1. Mg2HgZn2Te5 in I-4m2: ML-DD-r2SCANH with spin-orbit coupling predicted VBM–CBM gap 1.91 eV